Estimates for ideal, clean interfaces

Mo<sub>2</sub>GaC(0001) covered by Sc<sub>5</sub>Si<sub>3</sub>(0001); estimated r2SCAN+rVV10; work per unit area to separate the interface into two free surfaces: 4.27 J m-2
Rh(111) covered by Nb<sub>2</sub>Se<sub>3</sub>(10-1); estimated r2SCAN+rVV10; work per unit area to separate the interface into two free surfaces: 1.81 J m-2
Pnnm RuAs2(010) on Fm-3m ZrO2(111); estimated r2SCAN+rVV10; work per unit area to separate the interface into two free surfaces: 0.8 J m-2
Ba<sub>3</sub>In<sub>2</sub>O<sub>6</sub>(001) covered by NiSb(10-11); estimated r2SCAN+rVV10 (remark: this method failed a lab check: work of separation); work per unit area to separate the interface into two free surfaces: 1.14 J m-2
Fm-3m ErAs(100) on P63/mmc InGaO3(0001); estimated r2SCAN+rVV10 (remark: this method failed a lab check: work of separation); work per unit area to separate the interface into two free surfaces: 1.21 J m-2
Si<sub>2</sub>N<sub>2</sub>O(010) covered by YNi<sub>2</sub>(111); estimated r2SCAN+rVV10 (remark: this method failed a lab check: work of separation); work per unit area to separate the interface into two free surfaces: 3.51 J m-2
Na<sub>2</sub>Se(111) covered by ThOS(001); estimated r2SCAN+rVV10; work per unit area to separate the interface into two free surfaces: 0.29 J m-2
TaAs<sub>2</sub>(10-1) covered by IrSi(101); estimated r2SCAN+rVV10; work per unit area to separate the interface into two free surfaces: 2.83 J m-2
HoAs(100) covered by YPt<sub>2</sub>(100); estimated r2SCAN+rVV10; work per unit area to separate the interface into two free surfaces: 1.97 J m-2
Fm-3m NbN(100) on I4/mcm BaTe2(101); estimated r2SCAN+rVV10 (remark: this method failed a lab check: work of separation); work per unit area to separate the interface into two free surfaces: 1.05 J m-2
MnPd(110) covered by Zr<sub>5</sub>Te<sub>6</sub>(10-10); estimated r2SCAN+rVV10; work per unit area to separate the interface into two free surfaces: 1.89 J m-2
Pmmn Cu3Sn(100) on C2/m CoGe(100); estimated r2SCAN+rVV10; work per unit area to separate the interface into two free surfaces: 2.49 J m-2
DyNiSb(100) covered by NdCd(100); estimated r2SCAN+rVV10 (remark: this method failed a lab check: work of separation); work per unit area to separate the interface into two free surfaces: 2.47 J m-2
monoclinic HfZrO<sub>4</sub>(001) [ferroelectric hafnia (100)] covered by AgTaF<sub>6</sub>(001); estimated r2SCAN+rVV10; work per unit area to separate the interface into two free surfaces: 0.98 J m-2
P-3m1 ZrTe2(0001) on Pm-3m Ni3Ge(100); estimated r2SCAN+rVV10; work per unit area to separate the interface into two free surfaces: 1.87 J m-2
Sr<sub>3</sub>P<sub>4</sub>(010) covered by GeS(100); estimated r2SCAN+rVV10; work per unit area to separate the interface into two free surfaces: 0.58 J m-2
K<sub>3</sub>AuO(100) covered by Cu<sub>2</sub>ZnSnS<sub>4</sub>(100); estimated r2SCAN+rVV10; work per unit area to separate the interface into two free surfaces: 1.22 J m-2
Sb<sub>2</sub>Se<sub>3</sub>(100) covered by Pd<sub>3</sub>Te<sub>2</sub>(010); estimated r2SCAN+rVV10 (remark: this method failed a lab check: work of separation); work per unit area to separate the interface into two free surfaces: 0.65 J m-2
Sr<sub>4</sub>As<sub>2</sub>O(001) covered by RuSb<sub>2</sub>(101); estimated r2SCAN+rVV10; work per unit area to separate the interface into two free surfaces: 1.32 J m-2
SrMoO<sub>4</sub>(101) covered by β-W(110); estimated r2SCAN+rVV10 (remark: this method failed a lab check: work of separation); work per unit area to separate the interface into two free surfaces: 1.17 J m-2
P6/mmm TaB2(10-11) on Ccce AuSn4(001); estimated r2SCAN+rVV10; work per unit area to separate the interface into two free surfaces: 1.25 J m-2
Fm-3m CoSi2(110) on P213 PdGa(100); estimated r2SCAN+rVV10; work per unit area to separate the interface into two free surfaces: 2.48 J m-2
SrZnF<sub>4</sub>(101) covered by Pt(110); estimated r2SCAN+rVV10 (remark: this method failed a lab check: work of separation); work per unit area to separate the interface into two free surfaces: 0.9 J m-2
Cu(001) coating on Co-terminated CoSi(111); estimated r2SCAN+rVV10 (remark: this method has passed no lab check, and failed one on pairs that react); reversible work per unit area to separate the interface into two free surfaces: 3.03 J m-2
cubic GaN(110) covered by CdF<sub>2</sub>(111); estimated r2SCAN+rVV10; work per unit area to separate the interface into two free surfaces: 1.58 J m-2
I4/mmm TiH2(101) on Pbcm TlF(001); estimated r2SCAN+rVV10 (remark: this method failed a lab check: work of separation); work per unit area to separate the interface into two free surfaces: 0.77 J m-2
P63/mmc Ru(0001) on P63/mmc C(0001); estimated r2SCAN+rVV10; work per unit area to separate the interface into two free surfaces: 0.78 J m-2
Fm-3m Th(110) on Pm-3n Mo3Ga(110); estimated r2SCAN+rVV10; work per unit area to separate the interface into two free surfaces: 3.8 J m-2
AgGaS<sub>2</sub>(110) covered by NbAs(101); estimated r2SCAN+rVV10 (remark: this method failed a lab check: work of separation); work per unit area to separate the interface into two free surfaces: 1.73 J m-2
K<sub>2</sub>Se<sub>3</sub>(100) covered by FeSi(110); estimated r2SCAN+rVV10; work per unit area to separate the interface into two free surfaces: 1.72 J m-2
Ni<sub>2</sub>B(211) covered by TiSi<sub>2</sub>(010) [Fddd]; estimated r2SCAN+rVV10; work per unit area to separate the interface into two free surfaces: 3.6 J m-2
Pm-3m ThRh3(100) on Fm-3m LaS(100); estimated r2SCAN+rVV10; work per unit area to separate the interface into two free surfaces: 2.97 J m-2